{"compound": "MoNi2O15V4", "space_group": "C2/m", "system": "neutral O vacancy (Vac(O)), O-rich conditions", "method": "ML-DFT-PBEsol", "formation energy [eV]": 2.6}
{"compound": "Sr4MgRe2O12", "space_group": "R-3m", "method": "ML-HSE06, on the structure from r2SCAN+U", "electronic permittivity": 4.3}
{"compound": "melt-quenched amorphous Si0.44La0.34Ta0.22OxNy (N/(N+O) = 0.15)", "method": "ML-DFT-r2SCAN", "remark": "a learned potential made the glass", "predicted gap with tail states [eV]": 3.3}
{"compound": "melt-quenched amorphous Al0.56Bi0.31Nb0.13O1.63", "method": "ML-r2SCAN+rVV10", "remark": "a learned potential made the glass", "formation energy [eV/atom]": -2.6}
{"compound": "K2NaCrF6", "space_group": "Fm-3m", "method": "ML-r2SCAN+U", "hole mass [m_e]": 15}
{"compound": "amorphous Ge25Si9As8Se58", "method": "ML-r2SCAN+rVV10", "remark": "a learned potential made the glass", "Young's modulus [GPa]": 19}
{"compound": "CaO7RaV2", "space_group": "Pnma", "system": "(031) face, from the bulk band edges", "method": "ML-DFT-r2SCAN", "ionization potential [eV]": 7.6}
{"compound": "BeNi2O3", "space_group": "Immm", "method": "ML-DFT-r2SCAN", "shear modulus [GPa]": 114}